## HgCdS2 [R-3m]
ML-r²SCAN and r²SCAN+rVV10 results
ionic permittivity: 5.1

## Ba3Sr3Mg5Be14Te25 [#62]
ML-r²SCAN+rVV10 results
electron density of states mass: 0.79 m_e

## La5NiZn2 [#55]
ML-r2SCAN results
states at the Fermi level: 0.95 per eV per atom

## FeRuSbO6 [P-31c]
ML-r²SCAN+U shifted to the HSE06 gap results
Abbe number: 7.3

## Cd2TeS [P-4m2]
ML-r2SCAN results
largest longitudinal d: 5.1 pC/N

## junction between GaSb0.875As0.125 and Al0.9375In0.0625As, (001) orientation, at the in-plane lattice constant of InP0.75Sb0.25
ML-HSE06+SOC results
predicted second layer's gap: 1.31 eV

## NaCoGe [F-43m]
ML-PBEsol results
Young's modulus: 77 GPa

## Y2MgSe4 [Fd-3m], Fe on Mg's site, in the growth that favours it most
ML-r²SCAN+rVV10 with HSE06 band edges results
remark: further charges may be stable
formation energy with Fermi level at valence band top (charge +1): -0.38 eV

## Sr4NbIO8 [#16], absolute temperature 300 K
ML-r2SCAN results
heat capacity weighted anharmonic linewidth percent of frequency: 3.84

## Ni2MnInTe4 [I-42m]
ML-r2SCAN results
elastic constant (C12): 44 GPa

## SrScSe3 [#19]
ML-r²SCAN+rVV10 shifted to the HSE06 gap results
refractive index at 589 nm (along c): 3.24

## GaPdF5 [P-1]
ML-r²SCAN+U shifted to the HSE06 gap results
onset of direct absorption at 1 per μm: 3.73 eV

## InPS3 [#62]
ML-r²SCAN+rVV10 results
hole mass (along c): 3.4 m_e

## Er4NiGa12 [#13]
ML-r2SCAN results
permittivity at 633 nm (ε2): 31.4

## Ti10NbCo3Ir6Os [#139]
ML-r2SCAN results
width of hyperbolic range: 0.000 eV

## CsHg2BS4 [#31]
ML-r2SCAN results
elastic constant (C33): 61 GPa